Neural-network predictions for known or invented materials (not simulated directly).

Q: What does ML-r²SCAN give for Bi₂MnRb₃ in #164 (300 K)?
A: The monoisotopic lattice thermal conductivity is 0.48 W m⁻¹ K⁻¹.

Q: What does ML-r²SCAN give for CoOF in #148 (300 K)?
A: The monoisotopic lattice thermal conductivity is 16.8 W m⁻¹ K⁻¹.

Task: estimate the ML-r²SCAN result for Ga₃ScO₆ in #11 (300 K).
Answer: monoisotopic lattice thermal conductivity 6.3 W m⁻¹ K⁻¹

Q: What does ML-r²SCAN give for MnNaP in #167 (300 K)?
A: The monoisotopic lattice thermal conductivity is 5.5 W m⁻¹ K⁻¹.